compound & space group & case & method & remark & result \\
\hline
Ti & No. 194 & dilute Nb impurity & ML-r²SCAN & - & heat of solution from its element 0.4 eV \\
AgRhHfO$_{4}$ & No. 74 & - & ML-r²SCAN & - & mean lattice thermal conductivity with one isotope of each element at 300 K by the Boltzmann equation in r2SCAN 3 W/(m K) \\
AgLaAl$_{2}$S$_{4}$ & No. 82 & - & ML-r²SCAN & - & electron effective mass 1.3 m_e \\
Sr$_{3}$Te$_{2}$Br$_{2}$ & No. 166 & point defect $\mathrm{Li_{Sr}}$ & an ML model of the study of a defect (r2SCAN+rVV10, against HSE06's band edges, with one trapped carrier's self-interaction removed) & further charges may be stable & defect's formation energy in mid-gap, under the growth that favours it 0.5 eV \\
InGaAs (In content 31.25%)/InAsP (P content 43.75%) interface, strained to GaAs (001) & - & - & ML-HSE06 + SOC & this method failed a lab check & electron barrier from the first layer into the second -0.1 eV \\
Sr$_{3}$InRhO$_{6}$ & No. 167 & point defect $\mathrm{Sn_{In}}$ & ML-r2SCAN with HSE06 band edges & further charges may be stable & transition level above valence band (+1/0) 2.5 eV \\
MoW2B & Cmcm & (010) surface & ML-r²SCAN & - & work function 5.0 eV \\
Nb$_{3}$MnB$_{4}$(112) slab & No. 47 & - & ML-r²SCAN & - & surface energy 2.9 J/m2 \\
MgCl$_{2}$(0001) deposited on BP(110) & - & - & ML-r2SCAN+rVV10 with HSE06 band edges & - & valence offset (film less substrate) -3.0 eV \\
CaY$_{2}$Ga$_{2}$Ni$_{2}$Rh$_{2}$ & No. 12 & - & ML-r²SCAN & - & formation energy -0.7 eV/atom \\
amorphous Hf$_{25.4}$Al$_{11.5}$B$_{1.5}$O$_{43.7}$N$_{17.8}$ & - & - & ML-r2SCAN with HSE06's shift & a learned potential made the glass; this method failed a lab check & estimated Tauc gap 3.9 eV \\
Ba$_{3}$(ScO$_{3}$)P(213) slab & No. 107 & from the bulk band edges & ML-r²SCAN & - & ionization potential 2.1 eV \\